silicon (001) covered by Hf5Si3, with interfacial La / ML-r2SCAN with HSE06 band edges (remark: this method failed a lab check) / n-type Schottky barrier height 0.24 eV
HfN on Si(001) / ML-r2SCAN with HSE06 band edges (remark: this method failed a lab check) / n-type Schottky barrier height 0.49 eV
H-terminated diamond (111) covered by Au2Pb / ML-r2SCAN with HSE06 band edges (remark: this method failed a lab check) / n-type Schottky barrier height 4.69 eV
TaPd2 on SiGe(110) / ML-r2SCAN with HSE06 band edges (remark: this method failed a lab check) / n-type Schottky barrier height 0.71 eV
cadmium telluride (001) covered by TiZn3 / ML-r2SCAN with HSE06 band edges (remark: this method failed a lab check) / n-type Schottky barrier height 0.40 eV
indium phosphide (001) covered by NbIr3 / ML-r2SCAN with HSE06 band edges (remark: this method failed a lab check) / n-type Schottky barrier height 0.41 eV
gallium nitride (0001) covered by HfRh3 / ML-r2SCAN with HSE06 band edges (remark: this method failed a lab check) / n-type Schottky barrier height 1.36 eV
MnSb on c-BN(110) / ML-r2SCAN with HSE06 band edges (remark: this method failed a lab check) / n-type Schottky barrier height 2.73 eV
aluminum nitride (0001) covered by niobium-tin / ML-r2SCAN with HSE06 band edges (remark: this method failed a lab check) / n-type Schottky barrier height 2.41 eV
silicon (110) covered by BaSi6, with interfacial Te / ML-r2SCAN with HSE06 band edges (remark: this method failed a lab check) / n-type Schottky barrier height 0.44 eV
AlGaN2 (10-10) covered by TiOs / ML-r2SCAN with HSE06 band edges (remark: this method failed a lab check) / n-type Schottky barrier height 1.38 eV
InGaAs2 (001) covered by HfSn / ML-r2SCAN with HSE06 band edges (remark: this method failed a lab check) / n-type Schottky barrier height -0.17 eV